ML-DFT (r2SCAN) gives ordered Mg0.25Zn0.75S (#215) a r2SCAN electronic dielectric constant of 4.97.